Machine-learning estimates, not calculations

With ML-r2SCAN+rVV10, we obtain for Pnma PdSi(101) deposited on Fm-3m BaSe(100) (remark: this method failed a lab check: work of separation) a work of interfacial separation of 0.81 J/m^2.
With ML-r2SCAN+rVV10, we obtain for Pm-3m TiIr3(111) deposited on R-3c LaAlO3(10-11) (remark: this method failed a lab check: work of separation) a work of interfacial separation of 1.56 J/m^2.
Calculations on P-4m2 AlGaAs2(001) [zincblende (100)] deposited on Cmc2_1 Ca3Ti2O7(100) with ML-r2SCAN+rVV10 yield a work of interfacial separation of 1.24 J/m^2.
Calculations on R-3m Sb(01-15) deposited on Fm-3m DyH2(111) with ML-r2SCAN+rVV10 yield a work of interfacial separation of 1.05 J/m^2.
With ML-r2SCAN+rVV10, we obtain for Pm-3m YPt3(100) on Im-3m Fe(100) a work of interfacial separation of 4.91 J/m^2.
With ML-r2SCAN+rVV10, we obtain for P6_3/mmc La(0001) deposited on Pm-3m PrHg(110) a work of interfacial separation of 1.76 J/m^2.
Calculations on Fd-3m ZnAl2O4(100) deposited on P-3m1 MgBe2N2(10-11) with ML-r2SCAN+rVV10 yield a work of interfacial separation of 1.56 J/m^2.
Calculations on P6_3/mmc TiSe(10-10) deposited on Pn-3m SiC2N4(100) with ML-r2SCAN+rVV10 (remark: this method failed a lab check: work of separation) yield a work of interfacial separation of 1.55 J/m^2.
With ML-r2SCAN+rVV10, we obtain for Mg(0001) on a RuB2(210) substrate (remark: this method has passed no lab check, and failed one on pairs that react) a work of separation (WoS) of 2.52 J/m^2.
With ML-r2SCAN+rVV10, we obtain for Im-3m Ta(110) deposited on P4_2/mnm Ti2N(110) a work of interfacial separation of 3.75 J/m^2.
With ML-r2SCAN+rVV10, we obtain for Fe(110) on a B-terminated Mo2B(001) substrate (remark: this method has passed no lab check, and failed one on pairs that react) a work of separation (WoS) of 4.69 J/m^2.
Calculations on P2_1/m Pt6Si5(001) deposited on P2_13 CoSi(111) with ML-r2SCAN+rVV10 yield a work of interfacial separation of 3.87 J/m^2.
Calculations on Pmn2_1 Cu2ZnSiS4(010) deposited on P-3m1 CaZn2P2(0001) with ML-r2SCAN+rVV10 yield a work of interfacial separation of 0.6 J/m^2.
With ML-r2SCAN+rVV10, we obtain for Pnnm FeAs2(101) deposited on Fm-3m SnF3(100) a work of interfacial separation of 0.57 J/m^2.
With ML-r2SCAN+rVV10, we obtain for I4/mmm Ca2ZnN2(001) deposited on I4/mmm Sr2TiO4(001) a work of interfacial separation of 0.66 J/m^2.
With ML-r2SCAN+rVV10, we obtain for Cmcm TaB(010) deposited on I4/m Ga2Te5(101) (remark: this method failed a lab check: work of separation) a work of interfacial separation of 3.24 J/m^2.
With ML-r2SCAN+rVV10, we obtain for Pn-3m Ag2O(110) deposited on P2_1/m TiS3(10-1) a work of interfacial separation of 0.97 J/m^2.
Calculations on Pm-3n V3Si(100) deposited on I-42d AgInTe2(001) with ML-r2SCAN+rVV10 (remark: this method failed a lab check: work of separation) yield a work of interfacial separation of 2.44 J/m^2.
Calculations on R-3m Al4C3(0001) deposited on R-3 CaPtF6(01-12) with ML-r2SCAN+rVV10 yield a work of interfacial separation of 1.22 J/m^2.
Calculations on Im-3m Nb(100) on Fm-3m Pd(110) with ML-r2SCAN+rVV10 yield a work of interfacial separation of 4.93 J/m^2.
Calculations on Pm-3m NiAl(111) deposited on Pn-3m Cu2O(111) with ML-r2SCAN+rVV10 (remark: this method failed a lab check: work of separation) yield a work of interfacial separation of 2.84 J/m^2.
With ML-r2SCAN+rVV10, we obtain for P-6m2 TaN(10-10) deposited on P4/mbm Nb3B2(111) a work of interfacial separation of 3.33 J/m^2.
With ML-r2SCAN+rVV10, we obtain for Im-3m Nb(111) deposited on P6_3/mmc WB2(0001) a work of interfacial separation of 4.74 J/m^2.
Calculations on Pm-3m TbZn(111) on Pm-3m FeNi3(111) with ML-r2SCAN+rVV10 yield a work of interfacial separation of 3.41 J/m^2.
With ML-r2SCAN+rVV10, we obtain for Cmc21 BaMgF4(010) on Fd-3m MgAl2O4(110) a work of interfacial separation of 0.98 J/m^2.
Calculations on I41md NbAs(001) on P4/nmm SnO(001) with ML-r2SCAN+rVV10 (remark: this method failed a lab check: work of separation) yield a work of interfacial separation of 1.92 J/m^2.
With ML-r2SCAN+rVV10, we obtain for Fm-3m Ir2P(110) deposited on Pm-3m TiTc(110) a work of interfacial separation of 4.93 J/m^2.
Calculations on Pm-3m Sc3InN(100) deposited on Cmcm Pd3S(001) with ML-r2SCAN+rVV10 yield a work of interfacial separation of 3.44 J/m^2.
Calculations on P-6m2 ZrTe(11-20) deposited on P6_3/mmc Sr(0001) with ML-r2SCAN+rVV10 yield a work of interfacial separation of 1.24 J/m^2.
With ML-r2SCAN+rVV10, we obtain for Cmcm BaPd(010) deposited on R-3m Ca2PI(10-14) (remark: this method failed a lab check: work of separation) a work of interfacial separation of 0.7 J/m^2.
Calculations on P6_3/mmc Ti2InN(0001) deposited on Fm-3m CaTe(100) with ML-r2SCAN+rVV10 (remark: this method failed a lab check: work of separation) yield a work of interfacial separation of 1.4 J/m^2.
With ML-r2SCAN+rVV10, we obtain for R-3m RbSmSe2(10-14) deposited on Fm-3m SnTe(100) a work of interfacial separation of 0.59 J/m^2.